NiBe2CoO4 (space group I-4) was studied in ML-r²SCAN+U, where its predicted direct gap E_g^dir equals 2.04 eV.
Ni6Al2O9 (space group P-31m) was studied in ML-r²SCAN+U, where its predicted direct gap E_g^dir equals 3.82 eV.
Tb2Pd2O7 (space group Fd-3m) was studied in ML-HSE06 hybrid DFT (remark: 4f levels left out), where its predicted direct gap E_g^dir equals 2.91 eV.
Ca4Mo3O10 (space group I4/mmm) was studied in ML-r²SCAN+U, where its predicted direct gap E_g^dir equals 1.10 eV.
Within ML-HSE06 hybrid DFT, C2H2Cs2N10 (space group P2_12_12_1) is found to have a predicted direct gap E_g^dir of 5.46 eV.
Mg4PdS6 (space group Cc) was studied in ML-r2SCAN meta-GGA, where its predicted direct gap E_g^dir equals 1.06 eV.
Within ML-r²SCANh, CaCoAs (space group P4/nmm) is found to have a predicted direct gap E_g^dir of 0.75 eV.
Within ML-r²SCAN0, Na4Ti5O12 (space group C2/m) is found to have a predicted direct gap E_g^dir of 5.69 eV.
LiMgScF6 (space group P4_2nm) was studied in ML-r2SCAN meta-GGA, where its predicted direct gap E_g^dir equals 7.52 eV.
C11H13Al5 (space group P-1) was studied in ML-HSE06 hybrid DFT, where its predicted direct gap E_g^dir equals 3.66 eV.
Within ML-HSE06 hybrid DFT, HfTl2SnTeS7 (space group Pmc2_1) is found to have a predicted direct gap E_g^dir of 1.38 eV.
Within ML-r2SCAN meta-GGA, CaTa2Ir3Sb3 (space group Cc) is found to have a predicted direct gap E_g^dir of 1.21 eV.
NdZnIn2OF5 (space group P-1) was studied in ML-r2SCAN meta-GGA (remark: 4f levels left out), where its predicted direct gap E_g^dir equals 2.04 eV.
Within ML-HSE06 hybrid DFT, Sn2(AsO4)2(SO4) (space group Cc) is found to have a predicted direct gap E_g^dir of 4.69 eV.
H17C15IN4O6 (space group P2_1) was studied in ML-HSE06 hybrid DFT, where its predicted direct gap E_g^dir equals 2.95 eV.
Within ML-r2SCAN meta-GGA, Cs3LaP2O6 (space group P-3m1) is found to have a predicted direct gap E_g^dir of 3.73 eV.
Within ML-r2SCAN meta-GGA, TbVF4 (space group Pmc2_1) (remark: 4f levels left out) is found to have a predicted direct gap E_g^dir of 1.11 eV.
Within ML-r2SCAN meta-GGA, BiCuSe2 (space group R-3m) is found to have a predicted direct gap E_g^dir of 1.22 eV.
C14H12Br2Cu2N6 (space group C2/c) was studied in ML-r²SCAN+rVV10, where its predicted direct gap E_g^dir equals 1.03 eV.
HfSn2O6 (space group Pnn2) was studied in ML-HSE06 hybrid DFT, where its predicted direct gap E_g^dir equals 3.93 eV.
Within ML-r²SCAN+U, Na3CrO4 (space group C2) is found to have a predicted direct gap E_g^dir of 0.78 eV.
Within ML-HSE06 hybrid DFT, Rb5LaBi4Te10 (space group P2/m) is found to have a predicted direct gap E_g^dir of 1.89 eV.
Within ML-r²SCAN+U, Ba8Mn3Os4WO24 (space group R-3m) is found to have a predicted direct gap E_g^dir of 0.75 eV.
Rb5Ag3Ni8Cr12O48 (space group P1) was studied in ML-r²SCAN+U, where its predicted direct gap E_g^dir equals 1.80 eV.
C16H16FMnN2O3 (space group P21) was studied in ML-r²SCAN+rVV10, where its predicted direct gap E_g^dir equals 2.73 eV.
Within ML-r2SCAN meta-GGA, K2MnBe2F8 (space group R-3m) is found to have a predicted direct gap E_g^dir of 4.56 eV.
Within ML-HSE06 hybrid DFT, YCuOSe (space group P4/nmm) is found to have a predicted direct gap E_g^dir of 2.41 eV.
CuInCdS3 (space group Cmc2_1) was studied in ML-HSE06+D3, where its predicted direct gap E_g^dir equals 1.32 eV.
KPuO3 (space group R-3c) was studied in ML-r2SCAN meta-GGA, where its predicted direct gap E_g^dir equals 0.93 eV.
Within ML-r2SCAN meta-GGA, RbSr2SbO5 (space group Immm) is found to have a predicted direct gap E_g^dir of 3.35 eV.
Within ML-HSE06 hybrid DFT, Mg3Be4ZnH16 (space group P-1) is found to have a predicted direct gap E_g^dir of 5.51 eV.
ErH12C14N2O2F4 (space group C2/c) was studied in ML-r²SCAN+rVV10 (remark: 4f levels left out), where its predicted direct gap E_g^dir equals 2.92 eV.